Q: What does ML-r²SCAN give for Ti₂NiSi₂ [C2/m, monoclinic]?
A: The compression modulus is 169 GPa.

Q: What does an ML model of the study of adsorption in HSE06 (starting from r²SCAN's structures) give for Ba₂ZnN(102) [P4/mmm, tetragonal]?
A: The S adsorption energy (HSE06) is -2.37 eV.

Q: What does ML-r²SCAN give for the (110) surface of Ba3BeO4 [Pmn21]?
A: The ionization energy is 2.94 eV.

Task: estimate the ML-r²SCAN result for amorphous Ni₇₃Ir₂₂Ba₅ alloy (remark: a learned potential made the glass; the modulus is about 15% above a fully relaxed glass's).
Answer: E-modulus 114 GPa

Task: estimate the ML-r²SCAN result for AgSrLaF₆ [P3, trigonal].
Answer: effective mass of a hole (m*h) 20.6 m_e

Q: What does an ML model of a learned potential give for a-Si₄₉Te₃₉S₇Ge₅?
A: The mass density (ρ) is 3.88 g/cm^3.

Task: estimate the ML model of a learned potential result for a-Si₀.₆₇Al₀.₃₃O₁.₃₈N₀.₃.
Answer: mass density (ρ) 2.55 g/cm^3

Task: estimate the ML-r²SCAN result for a neutral vacancy on the K sublattice in K₂RhF₆ [P4₂/mnm, tetragonal] (K-rich chemical potentials).
Answer: E_form 5.83 eV

Task: estimate the ML-r²SCAN on a learned potential's paths result for Znᵢ diffusion in bcc Zn (path: the easiest).
Answer: activation barrier for hopping 0.01 eV

Task: estimate the ML-HSE06 + spin-orbit coupling result for the Al₀.₁₈₇₅Ga₀.₈₁₂₅As₀.₈₇₅P₀.₁₂₅/Ga₀.₄₃₇₅In₀.₅₆₂₅P interface on InP(001) (remark: this method failed a lab check).
Answer: conduction band offset (In₀.₅₆₂₅Ga₀.₄₃₇₅P relative to Al₀.₁₈₇₅Ga₀.₈₁₂₅As₀.₈₇₅P₀.₁₂₅) 0.04 eV

Q: What does ML-r²SCAN with HSE06 band edges give for the interface between Pd₅In₃ and GaSb(110) (remark: this method failed a lab check)?
A: The electron Schottky barrier is 0.35 eV.

Q: What does ML-r²SCAN give for Ba6Ag3O [Cmc21]?
A: The compression modulus is 17.1 GPa.

Q: What does ML-r²SCAN+rVV10 give for bilayer CuInP2Se6 (remark: this method failed a lab check)?
A: The reversible work of separation per unit interface area is 0.277 J/m2.

Task: estimate the ML-HSE06 + spin-orbit coupling result for the Al₀.₈₁₂₅In₀.₁₈₇₅As/AlAs interface on InAs(001) (remark: this method failed a lab check).
Answer: conduction band offset (AlAs relative to In₀.₁₈₇₅Al₀.₈₁₂₅As) -0.11 eV

Q: What does ML-r²SCAN+rVV10 with HSE06 band edges give for F on S's site in AuAsS [Pca21] (in the growth that favours it most) (remark: further charges may be stable)?
A: The midgap formation energy is 1.62 eV.

Q: What does ML-r²SCAN+rVV10 give for Pm-3m SrTiO3(110) on Cmcm YGe3(001) (remark: this method failed a lab check)?
A: The work of separation (WoS) is 1.28 J/m2.

Task: estimate the ML-r²SCAN result for Ca₄P₆O₁₉ [P1̄, triclinic].
Answer: effective mass of electrons 0.56 m_e

Q: What does ML-r²SCAN+U+rVV10 give for KCe(CO₃)₂ [C2/c, monoclinic]?
A: The compression modulus is 62 GPa.

Task: estimate the ML-r²SCAN+rVV10 result for amorphous In45Sn30Zr15W10 oxide (remark: a learned potential made the glass).
Answer: E-modulus 109 GPa

Q: What does ML-r²SCAN+rVV10 give for a neutral vacancy on the Te sublattice in HfTeSe [C2/m, monoclinic] (Te-rich chemical potentials)?
A: The E_form is 2.90 eV.

Task: estimate the ML-HSE06+D3 result for PbZn2(SH)S2Cl [P21/m].
Answer: E_form -0.79 eV atom⁻¹

Q: What does ML-r²SCAN give for Th₃As₂N₂ [R3̄m, rhombohedral]?
A: The effective mass of a hole (m*h) is 0.73 m_e.

Task: estimate the ML-r²SCAN result for amorphous Al56F23Si11Ba10 oxynitride with 34% N (remark: a learned potential made the glass).
Answer: static relative permittivity εr 9.8

Task: estimate the ML-r²SCAN+rVV10 result for Cr3RhTe8 [R-3m].
Answer: predicted band gap Eg 0.00 eV